Values estimated by a neural network for possibly hypothetical materials

Q: What does ML-r2SCAN+rVV10 give for the Ti2CCl2/monolayer BiOBr contact?
A: The unrelaxed interfacial cleavage energy is 0.23 J/m2.

Q: What does ML-DFT (PBEsol) give for tetragonal BaYAu (No. 129)?
A: The bulk modulus is 34.3 GPa.

Q: What does ML-r2SCAN meta-GGA give for a (110)-oriented tetragonal Rb24Hg7BeCl40 surface (No. 119)?
A: The surface energy per unit area is 0.15 J/m2.

Q: What does ML-r2SCAN meta-GGA give for amorphous Y73Si27 oxide (remark: a learned potential made the glass)?
A: The εs is 14.6.

Task: estimate the ML-r2SCAN+rVV10 result for Sc2Te3 (P21/m).
Answer: effective mass (holes) 0.40 mₑ

Q: What does ML-r2SCAN meta-GGA give for dilute-limit Zn incorporation in hexagonal Rh (No. 194)?
A: The solution enthalpy referenced to the pure solute element is -0.56 eV.

Q: What does ML-r2SCAN+rVV10 give for a-Ta2O5-BaO-GeO2-ZrO2 (25 mol% Ta2O5, 22.5 mol% GeO2 and 20 mol% ZrO2, balance BaO) (remark: a learned potential made the glass)?
A: The modulus of elasticity is 71 GPa.

Q: What does ML-r2SCAN meta-GGA give for a (010)-oriented orthorhombic CoRh6Ga5 surface (No. 71)?
A: The E_vac − EF is 4.83 eV.

Task: estimate the ML-r2SCAN meta-GGA result for amorphous Se70Ti22Hf8 oxynitride with 13% N (remark: a learned potential made the glass).
Answer: energy of formation -1.82 eV atom⁻¹

Task: estimate the ML-r2SCAN with hybrid band edges result for amorphous Ca2Ga2O5 on GaN (remark: a learned potential made the glass; this method failed a lab check).
Answer: conduction band discontinuity (barrier for electrons) 0.88 eV

Q: What does ML-r2SCAN with HSE06's shift give for a-Hf55Se31S14 (remark: a learned potential made the glass; this method failed a lab check)?
A: The predicted E_Tauc is 2.72 eV.

Task: estimate the ML-r2SCAN meta-GGA result for hexagonal Zr2CSb2 (No. 194).
Answer: predicted band-gap energy 0.00 eV

Q: What does ML-r2SCAN meta-GGA give for Ta3RhRu2 (Cmmm)?
A: The bulk modulus is 266 GPa.

Task: estimate the ML-HSE06 hybrid DFT result for substitutional Tm on the Te site (Tm_Te) in cubic MgTe2 (No. 205) (remark: further charges may be stable; 4f levels left out).
Answer: ε(0/-1) − Ev 1.06 eV

Task: estimate the ML-HSE06+SOC result for the interface of AlSb with InAs0.5Sb0.5, strained to GaSb (001) (remark: this method failed a lab check).
Answer: CBO (InAs0.5Sb0.5 relative to AlSb) -1.11 eV

Q: What does ML-r2SCAN+rVV10 give for Fddd TiGe2(001) on P21212 Pd7Se4(010) (remark: this method failed a lab check)?
A: The work of separation is 2.70 J/m2.